These calculated values have been blurred a little, so none is exact.

Modelling the ZrIr₂–Ge(110) interface (remark: this method failed its lab check) with approximate r2SCAN with HSE06 band edges, one finds that the ΦBn is about 0.30 eV.
For reference, the approximate r2SCAN with HSE06 band edges ΦBn for the PdGa₅–Ge(100) interface (remark: this method failed its lab check) is about 0.56 eV.
As for Fd3̄m LiZn(100) on top of P4̄m2 CdZnTe₂(100) [zincblende (110)] (remark: this method failed a lab check: a barrier's change between two metals on one substrate), the ΦBn with approximate r2SCAN+rVV10 with HSE06 band edges comes out at -0.2 eV.
The approximate r2SCAN with HSE06 band edges value of the ΦBn for the VPt–6H-SiC(0001̄) interface (remark: this method failed its lab check) is 0.7 eV.
Approximate r2SCAN with HSE06 band edges ΦBn for the Na–InP(110) interface (remark: this method failed a lab check: a barrier's change between two contacts on one III–V crystal; this method failed a lab check: a barrier's change between two nitrides or other such compounds on Si or Ge): about -0.12 eV.
Approximate r2SCAN+rVV10 with HSE06 band edges predicts the ΦBn for Pb(111)/BN(0001) (layered boron nitride type) to be about 2.49 eV.
In the approximate r2SCAN+rVV10 with HSE06 band edges description of Pm3̄m AuZn(100) on top of I4/mmm Sr₂TiO₄(001) (remark: this method failed a lab check: a barrier's change between two metals on one substrate), the ΦBn is about -0.10 eV.
For the ZrIr₃–AlP(001) interface (remark: this method failed its lab check), we find the approximate r2SCAN with HSE06 band edges ΦBn to be 0.68 eV.
For I4/mmm TaNi₂(112) on top of P4̄m2 HgCdTe₂(001) [zincblende (100)] (remark: this method failed a lab check: a barrier's change between two metals on one substrate), we find the approximate r2SCAN+rVV10 with HSE06 band edges ΦBn to be -0.30 eV.
Based on approximate r2SCAN with HSE06 band edges, the ΦBn for the Er₅Si₃–Si(100) interface, with interfacial Al (remark: this method failed its lab check; 4f levels left out) is estimated at about 0.38 eV.
For the ΦBn for I4₁md TaAs(001) on top of C2/m MgMoO₄(110) (remark: this method failed a lab check: a barrier's change between two metals on one substrate), the approximate r2SCAN+rVV10 with HSE06 band edges value is 1.00 eV.
The approximate r2SCAN with HSE06 band edges functional places the ΦBn for the MgCu₂–Si(110) interface (remark: this method failed its lab check) at 0.56 eV.
For the ΦBn for the WRh₃–Ge(110) interface (remark: this method failed its lab check), the approximate r2SCAN with HSE06 band edges value is 0.90 eV.
The table lists the approximate r2SCAN with HSE06 band edges ΦBn for the Bi–Ga₂AsSb(001) interface (remark: this method failed a lab check: a barrier's change between two contacts on one III–V crystal; this method failed a lab check: a barrier's change between two nitrides or other such compounds on Si or Ge) as about 0.25 eV.
We consider Hf on AlP(001) (remark: this method failed a lab check: a barrier's change between two contacts on one III–V crystal; this method failed a lab check: a barrier's change between two nitrides or other such compounds on Si or Ge), for which the approximate r2SCAN with HSE06 band edges ΦBn is about 0.60 eV.
